{"compound": "La6Sc4Sn5Se20", "space_group": "Fm-3m", "method": "ML-r2SCAN+rVV10", "modulus of elasticity in shear [GPa]": 21.7}
{"compound": "Pb2SrCaO6", "space_group": "Pmc2_1", "method": "ML-r2SCAN+rVV10", "modulus of elasticity in shear [GPa]": 59}
{"compound": "AuBi3AgBa3", "space_group": "Cm", "method": "ML-r²SCAN", "modulus of elasticity in shear [GPa]": 18.6}
{"compound": "Mn2Hf2LiNaO8", "space_group": "Imma", "method": "ML-r2SCAN+U+rVV10", "modulus of elasticity in shear [GPa]": 59}
{"compound": "NbBaKS4", "space_group": "P2_1/m", "method": "ML-r²SCAN", "modulus of elasticity in shear [GPa]": 8.8}
{"compound": "Ti2Fe3Si2Ni5Pd16Rh2", "space_group": "P-4m2", "method": "ML-r²SCAN", "modulus of elasticity in shear [GPa]": 74}
{"compound": "NiRbTe", "space_group": "P-6m2", "method": "ML-r2SCAN+rVV10", "modulus of elasticity in shear [GPa]": 18.1}
{"compound": "Ir6Zr2B", "space_group": "Fm-3m", "method": "ML-r²SCAN", "modulus of elasticity in shear [GPa]": 152}
{"compound": "FeSrKF6", "space_group": "P2_12_12_1", "method": "ML-PBEsol", "modulus of elasticity in shear [GPa]": 17.8}
{"compound": "HgNaSi2O6", "space_group": "P2_1/c", "method": "ML-r2SCAN+U", "modulus of elasticity in shear [GPa]": 29.0}
{"compound": "V3FeSi3Mo9", "space_group": "Pmmm", "method": "ML-r²SCAN", "modulus of elasticity in shear [GPa]": 129}
{"compound": "Bi5NaRb2K10Fr2", "space_group": "P-1", "method": "ML-r2SCAN+rVV10", "modulus of elasticity in shear [GPa]": 6.5}